crystal  symmetry  theory  result
Y2Ta3VO12  Pc  ML-r2SCAN+U shifted to the HSE06 gap  theoretical maximum power conversion efficiency of a 0.5 μm thick solar cell from direct absorption 2 %
Ba3CdPu2O9  P321  ML-r2SCAN+U  longitudinal sound velocity 4.7 km/s
tetragonal BiNb2Ti2O10  P4/mcc, No. 124  ML-r2SCAN meta-GGA  band gap pressure coefficient -2 meV/GPa
Zr2Co3Ir  R-3m  ML-r2SCAN meta-GGA  Poisson's ratio (μ) 0.32